Rough figures, taken from calculations and perturbed at random

[approximate HSE06] alpha-quartz SiO2 [P3221], Zr substituting for Si paired with a Li_i interstitial: binding energy with the Fermi level at the valence band's top = 0.12 eV
[approximate HSE06] wurtzite AlN, complex of C at a N site and a C_N substitution (remark: C_N–C_N(+3) may not be converged): charge-conserving binding energy for C_N(+1) + C_N(+1) + h⁺ → C_N–C_N(+3) = 3.25 eV
[approximate HSE06] bixbyite In2O3 [Ia-3], gallium at an indium site paired with an oxygen atom at an interstitial site: pair binding energy at total charge +1 = 0.72 eV
[approximate HSE06] monoclinic ZrO2 [P21/c], titanium substituting for zirconium paired with a vacant oxygen site: fixed-charge binding energy for Ti_Zr(+1) + v_O(+2) → Ti_Zr–v_O(+3) = -0.17 eV
[approximate HSE06] wurtzite BeO, nearest-neighbour pair of substitutional F on the O site and B occupying one Be site (remark: B_Be–F_O(-3) can rearrange into a lower defect; B_Be–F_O can rearrange into a lower defect): charge-conserving binding energy for B_Be(-2) + F_O(-1) → B_Be–F_O(-3) = 2.91 eV
[approximate HSE06] crystalline InGaZnO4, with Ga and Zn ordered in rows, In vacancy beside N replacing an O atom: reaction energy gain for N_O(0) + v_In(-3) → N_O–v_In(-3) = -0.14 eV
[approximate HSE06] θ-Al2O3, nearest-neighbour configuration of one Hf atom in place of a host Al atom and a single N atom replacing O: energy lowering upon pairing, Hf_Al(+1) + N_O(-1) → Hf_Al–N_O(0) = 0.74 eV
[approximate HSE06] β-Ga2O3, In_Ga substitution next to a titanium atom occupying a gallium site: binding energy (positive if they attract) (Fermi level at mid-gap) = 0.26 eV
[approximate HSE06] β-Si3N4 [P63/m], B on Si's site next to O on N's site (remark: the host may rearrange around O_N(0)): neutral binding energy = 5.01 eV
[approximate HSE06] diamond cubic Si [Fd-3m], Ge on Si's site next to interstitial F: binding energy (positive if they attract) (Ge_Si(0) + F_i(+1) → Ge_Si–F_i(+1)) = 0.01 eV
[approximate HSE06] 4H-SiC, C on Si's site next to interstitial C: binding energy (positive if they attract) (C_Si(0) + C_i(+1) → C_Si–C_i(+1)) = 3.77 eV
[approximate HSE06] zinc-blende GaAs [F-43m], S substituting for As paired with Se in place of one As atom (remark: the host may rearrange around S_As–Se_As(0)): binding energy for all-neutral constituents = 0.06 eV